Values estimated by a neural network for real and hypothetical materials

CrMoV2 (No. 123) by ML-r2SCAN -> states at the Fermi level 0.79 per eV per atom
La2CaPd6 (P6/mmm) by ML-r2SCAN -> plasmonic quality −ε1/ε2 at 633 nm 0.00
NbZr2Ca3N6 (No. 12) by ML-r2SCAN (remark: probably metallic, and in good metals electrons carry most of the heat) -> minimum lattice thermal conductivity 1.92 W/(m K)
TaY3O7 (No. 20) by ML-r2SCAN -> longitudinal sound speed 6.53 km/s